Machine-learning estimates, not calculations

## P63/mmc Zr2N2S(0001) on 6H SiC(0001)B
ML-r²SCAN+rVV10 results
work of separation: 1.7 J m⁻²

## cubic ZnTe(110) covered by orthorhombic Pb3O4(110)
ML-r²SCAN+rVV10 results
work of separation: 0.3 J m⁻²

## Pnma NiGe(101) on R-3c LaAlO3(10-14)
ML-r²SCAN+rVV10 results
remark: this method failed a lab check: work of separation
work of separation: 1.3 J m⁻²

## orthorhombic SnS(100) covered by cubic LuPd(110)
ML-r²SCAN+rVV10 results
remark: this method failed a lab check: work of separation
work of separation: 1.4 J m⁻²

## tetragonal NbP(001) covered by full-Heusler Co2FeAl(111)
ML-r²SCAN+rVV10 results
work of separation: 4.7 J m⁻²

## kesterite-type Cu2ZnSnS4(001) covered by hexagonal MgTe(11-20)
ML-r²SCAN+rVV10 results
work of separation: 0.8 J m⁻²

## film of Cd(0001) on TiN(001)
ML-r²SCAN+rVV10 results
remark: this method has passed no lab check, and failed one on pairs that react
work of separation: 0.9 J m⁻²

## rhombohedral MoS2(0001) covered by B2 SmRh(111)
ML-r²SCAN+rVV10 results
remark: this method failed a lab check: work of separation
work of separation: 1.5 J m⁻²

## monoclinic BiO2(100) covered by cubic PdCu3(110)
ML-r²SCAN+rVV10 results
remark: this method failed a lab check: work of separation
work of separation: 1.7 J m⁻²

## cubic CdF2(110) covered by tetragonal ZnGeAs2(110)
ML-r²SCAN+rVV10 results
work of separation: 1.2 J m⁻²

## rhombohedral BaSnF6(01-12) covered by monoclinic Cu6Sn5(100)
ML-r²SCAN+rVV10 results
remark: this method failed a lab check: work of separation
work of separation: 0.6 J m⁻²

## I4/mmm TiGa3(001) on Pnma GeSe(100)
ML-r²SCAN+rVV10 results
remark: this method failed a lab check: work of separation
work of separation: 1.2 J m⁻²

## cubic Nb3Al2C(110) covered by body-centered cubic Na(110)
ML-r²SCAN+rVV10 results
work of separation: 1.4 J m⁻²

## P63/mmc Dy(0001) on R-3m B6P(01-12)
ML-r²SCAN+rVV10 results
remark: this method failed a lab check: work of separation
work of separation: 3.8 J m⁻²

## hexagonal V2AlC(0001) covered by cubic LuMg(111)
ML-r²SCAN+rVV10 results
work of separation: 2.9 J m⁻²

## film of Cu(001) on ReB2(11−20)
ML-r²SCAN+rVV10 results
remark: this method has passed no lab check, and failed one on pairs that react
work of separation: 3.9 J m⁻²

## cubic CeO2(110) covered by cubic ZrIr3(111)
ML-r²SCAN+rVV10 results
remark: this method failed a lab check: work of separation
work of separation: 1.8 J m⁻²

## film of Ce(111) on TiN(001)
ML-r²SCAN+rVV10 results
remark: this method has passed no lab check, and failed one on pairs that react
work of separation: 2.2 J m⁻²

## tetragonal SrMoO4(001) covered by orthorhombic perovskite YScO3(100)
ML-r²SCAN+rVV10 results
work of separation: 1.2 J m⁻²

## cubic InP(110) covered by tetragonal PrOI(001)
ML-r²SCAN+rVV10 results
work of separation: 0.2 J m⁻²

## film of Fe(110) on ZrSiO4(101)
ML-r²SCAN+rVV10 results
remark: this method failed a lab check: a work of adhesion's change between two substrates
work of separation: 1.7 J m⁻²

## γ-KNO3(11-20) covered by orthorhombic NiGe(101)
ML-r²SCAN+rVV10 results
remark: this method failed a lab check: work of separation
work of separation: 0.7 J m⁻²

## Im-3m Nb(110) on I-42d ZnSnP2(110)
ML-r²SCAN+rVV10 results
remark: this method failed a lab check: work of separation
work of separation: 2.8 J m⁻²

## B1 KF(100) covered by tetragonal Zr2Ni(110)
ML-r²SCAN+rVV10 results
remark: this method failed a lab check: work of separation
work of separation: 0.9 J m⁻²

## Fm-3m Au(110) on Pm-3m TmAu(110)
ML-r²SCAN+rVV10 results
work of separation: 3 J m⁻²

## C11b TaNi2(112) covered by MgCu2-type NdPt2(100)
ML-r²SCAN+rVV10 results
work of separation: 3.9 J m⁻²

## cubic pyrochlore Ca2Ta2O7(100) covered by tetragonal RbAlF4(001)
ML-r²SCAN+rVV10 results
work of separation: 0.3 J m⁻²

## Ta(110) on HfGeO4(112) (scheelite structure)
ML-r²SCAN+rVV10 results
remark: this method failed a lab check: a work of adhesion's change between two substrates
work of separation: 3.1 J m⁻²

## film of Ga(010) on HfN(110)
ML-r²SCAN+rVV10 results
remark: this method has passed no lab check, and failed one on pairs that react
work of separation: 2.6 J m⁻²

## cubic C(111) covered by cubic MgSe2(110)
ML-r²SCAN+rVV10 results
work of separation: 2.1 J m⁻²

## high-temperature hexagonal BaAl2O4(0001) covered by hexagonal TaS2(0001)
ML-r²SCAN+rVV10 results
remark: this method failed a lab check: work of separation
work of separation: 0.5 J m⁻²

## monoclinic MoO2(010) covered by cubic Pd3Sn(110)
ML-r²SCAN+rVV10 results
work of separation: 1.3 J m⁻²